La2AuAl3 (Fmmm); ML-r2SCAN meta-GGA; imaginary dielectric function ε_2 (interband only) at 1 eV 27.2
Pt5Lu4Ge6 (Cmc2_1, orthorhombic); ML-r2SCAN meta-GGA; imaginary dielectric function ε_2 (interband only) at 1 eV 20.4
CaB6 (Pm-3m); ML-r2SCAN meta-GGA; imaginary dielectric function ε_2 (interband only) at 1 eV 0.064
Ba2La4Co2SnP4 (R3m); ML-r2SCAN+rVV10; imaginary dielectric function ε_2 (interband only) at 1 eV 14.6
Y4Al3In4Ga2Pt (Pm); ML-r2SCAN meta-GGA; imaginary dielectric function ε_2 (interband only) at 1 eV 33.5
Pd3CoY2Ge4 (P-4m2, tetragonal); ML-r2SCAN meta-GGA; imaginary dielectric function ε_2 (interband only) at 1 eV 32.3
RePdCa2Ge2 (P-4m2, tetragonal); ML-r2SCAN meta-GGA; imaginary dielectric function ε_2 (interband only) at 1 eV 17.1
Cu5Si2 (Pmmn, orthorhombic); ML-r2SCAN meta-GGA; imaginary dielectric function ε_2 (interband only) at 1 eV 25.3